Within ML-r2SCAN, the C16H14OS(1 1 0) surface (Pc, no. 7) is found to have an ionization energy of 5.12 eV. Within ML-r2SCAN, Co3Fe on amorphous Al2O3 with 7 O/nm² between them (remark: a learned potential made the glass; this method failed a lab check) is found to have a metal gate effective work function of 5.59 eV. Within ML-r2SCAN+rVV10, the H15Pb4C21N3O16(01-12) surface (R-3, no. 148) is found to have a specific surface energy of 0.28 J/m^2. Within ML-r2SCAN+rVV10, a film of tetragonal Nb3B2(100) on cubic AlSb(100) (remark: this method failed a lab check) is found to have an ideal work of separation of 3.03 J/m^2.